Output of a DFT surrogate (not simulated directly).

When triclinic Fe2YB2 (P-1, no. 2) is calculated with ML-DFT-r2SCAN, the plasma energy is 1.74 eV.
When rhombohedral Al4Rh3 (R-3m, no. 166) is calculated with ML-DFT-r2SCAN, the plasma energy ħω_p (r2SCAN) is 5.32 eV.
When orthorhombic PdFe3Zr8 (C222, no. 21) is calculated with ML-DFT-r2SCAN, the plasma energy is 2.20 eV.
We ran ML-DFT-r2SCAN on triclinic Au8CoZnSr4Na2 (P-1, no. 2) and found that its plasma energy is 2.82 eV.
When Sr2CuAuSb2 (P-6m2) is calculated with ML-r2SCAN+rVV10, the plasma energy is 0.77 eV.
We ran ML-DFT-r2SCAN on cubic NbHf3W3N8 (Ia-3, no. 206) and found that its plasma energy is 3.67 eV.
We ran ML-DFT-r2SCAN on SrMg4Ga2 (P42/mnm) and found that its plasma energy is 3.92 eV.
We ran ML-DFT-r2SCAN on Sc6GeAs2Se3 (C2/m) and found that its plasma energy is 3.95 eV.
We ran ML-DFT-r2SCAN on orthorhombic PdAl (Cmcm, no. 63) and found that its plasma energy is 6.23 eV.
We ran ML-r2SCAN+rVV10 on orthorhombic La4AsS2 (Cmcm, no. 63) and found that its plasma energy is 2.09 eV.
We ran ML-DFT-r2SCAN on orthorhombic Ni2Ta (Pnma, no. 62) and found that its plasma energy is 3.24 eV.
When tetragonal Rh5SiP (P4/mmm, no. 123) is calculated with ML-DFT-r2SCAN, the plasma energy is 4.84 eV.
We ran ML-DFT-r2SCAN on trigonal NiMg2Si6 (P-31m, no. 162) and found that its plasma energy is 4.73 eV.
We ran ML-DFT-r2SCAN on monoclinic ZnCe2Si2GeAs4 (P21/m, no. 11) and found that its plasma energy is 1.99 eV.
We ran ML-DFT-r2SCAN on Sc2Ti2Ga3GePd8 (Pnnm) and found that its plasma energy is 3.19 eV.
When orthorhombic PtRhLaCa (Amm2, no. 38) is calculated with ML-DFT-r2SCAN, the plasma energy is 1.66 eV.
When tetragonal Ni14GeAs (P4/mmm, no. 123) is calculated with ML-DFT-r2SCAN, the plasma energy is 3.54 eV.
We ran ML-DFT-r2SCAN on LuPtSi (C2/m) and found that its plasma energy is 4.26 eV.
When Ba2Au7Bi (P-4m2) is calculated with ML-DFT-r2SCAN, the plasma energy is 3.57 eV.
When rhombohedral AuGa2 (R-3, no. 148) is calculated with ML-DFT-r2SCAN, the plasma energy is 6.49 eV.
When monoclinic Ga3Zr3Te2N2 (C2, no. 5) is calculated with ML-DFT-r2SCAN, the plasma energy is 3.36 eV.
When monoclinic In2Zn4Hf3 (C2/m, no. 12) is calculated with ML-DFT-r2SCAN, the plasma energy is 3.83 eV.
We ran ML-DFT-r2SCAN on orthorhombic Zn2Pt3Fe2 (Cmmm, no. 65) and found that its plasma energy is 5.37 eV.
We ran ML-DFT-r2SCAN on monoclinic Pt2PdNi2Fe2 (C2/m, no. 12) and found that its plasma energy is 4.92 eV.